* Ni$_{2}$RuZn (#123): ML-r2SCAN mean interband ε2 from 800 to 2500 nm 64.3
* C$_{9}$H$_{12}$BNO$_{4}$ (#4): ML-r2SCAN+SOC conduction spin splitting 0.0 meV
* FeCo$_{2}$Si/Si(111) metal-semiconductor junction, with interfacial C: ML-r2SCAN with HSE06 band edges (remark: this method failed a lab check) hole barrier 0.53 eV
* ordered In$_{0.75}$Al$_{0.25}$Ge$_{3}$ (#123): ML-r2SCAN permittivity at 633 nm (ε1) -7.3